Machine-learning estimates, not calculations

## Fm-3m NiSi2(111) on R-3c NaNO3(0001)
surrogate r²SCAN+rVV10 results
remark: this method failed a lab check: work of separation
W<sub>sep</sub>: 1.14 J/m2

## I41/amd Mg2NF(001) on F-43m Li2AgSb(100)
surrogate r²SCAN+rVV10 results
W<sub>sep</sub>: 0.94 J/m2

## Cmc21 K2Se3(110) on Fd-3m Si(111)
surrogate r²SCAN+rVV10 results
W<sub>sep</sub>: 1.42 J/m2

## tetragonal Nb<sub>5</sub>Si<sub>3</sub> (110) on top of tetragonal CuGaTe<sub>2</sub> (110)
surrogate r²SCAN+rVV10 results
remark: this method failed a lab check: work of separation
W<sub>sep</sub>: 2.33 J/m2

## hexagonal Tm (0001) on top of CrB-type TaB (010)
surrogate r²SCAN+rVV10 results
W<sub>sep</sub>: 4.09 J/m2

## Pm-3m MgPd(111) on F-43m BN(111)B
surrogate r²SCAN+rVV10 results
remark: this method failed a lab check: work of separation
W<sub>sep</sub>: 2.85 J/m2

## monoclinic Ni<sub>3</sub>Sn<sub>4</sub> (001) on top of cubic MgS (100)
surrogate r²SCAN+rVV10 results
remark: this method failed a lab check: work of separation
W<sub>sep</sub>: 0.53 J/m2

## hexagonal MgB<sub>2</sub> (10-10) on top of NiAs-type RhTe (10-11)
surrogate r²SCAN+rVV10 results
W<sub>sep</sub>: 3.34 J/m2

## Fm-3m MgS(100) on Pnma K2SO4(001)
surrogate r²SCAN+rVV10 results
W<sub>sep</sub>: 0.38 J/m2

## cubic ZrRh<sub>3</sub> (111) on top of wurtzite-derived Zn<sub>2</sub>PN<sub>3</sub> (100)
surrogate r²SCAN+rVV10 results
remark: this method failed a lab check: work of separation
W<sub>sep</sub>: 2.28 J/m2

## α-Al (111) on top of fcc Cu (110)
surrogate r²SCAN+rVV10 results
W<sub>sep</sub>: 3.15 J/m2

## cubic ZrRh<sub>3</sub> (110) on top of orthorhombic ZrGeTe<sub>4</sub> (010)
surrogate r²SCAN+rVV10 results
remark: this method failed a lab check: work of separation
W<sub>sep</sub>: 2.26 J/m2